# Approximate values from a learned model for real and hypothetical materials

| Compound | Symmetry | Case | Theory | Remark | Result |
|---|---|---|---|---|---|
| P-43m Cu3VS4(110) on F-43m BN(110) | - | - | ML-r2SCAN+rVV10 with HSE06 band edges | - | valence-band offset (Cu$_3$VS$_4$ minus BN) 2.2 eV |
| Dy$_6$As$_2$S(310) surface | C2/m, monoclinic | - | ML-r2SCAN | - | workfunction 3.2 eV |
| MgSc$_6$SiO$_{12}$ | P4$_2$/nmc, tetragonal | - | ML-r2SCAN | - | m$_e$* 1.2 mₑ |
| La$_4$Gd$_4$Ni$_4$ZrTiO$_{20}$ | P$\bar{1}$, triclinic | - | ML-HSE06, on the structure from r2SCAN+U | - | high-frequency relative permittivity 4.6 |
| K$_2$Pt(111) on top of lanthanum fluoride selenide (0001) | - | - | ML-r2SCAN+rVV10 with HSE06 band edges | - | valence-band offset (K$_2$Pt minus LaSeF) 0.7 eV |
| NbGa$_3$B$_2$(010) surface | P$\bar{1}$, triclinic | - | ML-r2SCAN | - | hydrogen adsorption energy calculated with the r²SCAN functional -0.1 eV |
| PbHf0.25Ge0.75O3/SrSn0.5Ti0.5O3 on SrTiO3(001) | - | - | an ML model of a dielectric-dependent hybrid with spin–orbit coupling | this method failed a lab check | conduction-band offset (SrSn$_{0.5}$Ti$_{0.5}$O$_3$ minus PbHf$_{0.25}$Ge$_{0.75}$O$_3$) 1.2 eV |
| ScP | Fm-3m | (100) surface | ML-r2SCAN | - | E$_{ads}$ of OH (r2SCAN) 0.0 eV |
| Be2SnGeP4 | I-4 | - | ML-r2SCAN+rVV10 | - | mean linear CTE at room temperature 5 ppm/K |
| CdMn/silica | - | - | ML-r2SCAN | a learned potential made the glass | work per unit area to separate the interface without relaxation 0.1 J m⁻² |
| Bi$_2$ZnO$_4$(001) surface | P2$_1$/c, monoclinic | - | ML-r2SCAN+rVV10 | - | ionisation energy 5.1 eV |
| amorphous In40W29Zn18Sn13 oxide | - | - | ML-r2SCAN | a learned potential made the glass | DC dielectric constant 15 |
| BiSnTe$_3$ | R3m, rhombohedral | - | ML-r2SCAN+rVV10 | - | heat of formation -0.2 eV atom⁻¹ |
| MgAg3NO6 | Pbcn | - | ML-r2SCAN | - | effective mass (holes) 2.6 mₑ |
| InAgF$_3$ | Pnma, orthorhombic | - | ML-HSE06 | - | high-frequency relative permittivity 3.2 |
| Y$_4$Bi$_2$O$_9$ | P1, triclinic | Bi-site Te | an ML model of the study of a defect (r2SCAN, against HSE06's band edges, with one trapped carrier's self-interaction removed) | further charges may be stable | ΔH$_f$ of the defect at E$_F$ = E$_{VBM}$ + E$_g$/2 in its most favorable growth limit 0.8 eV |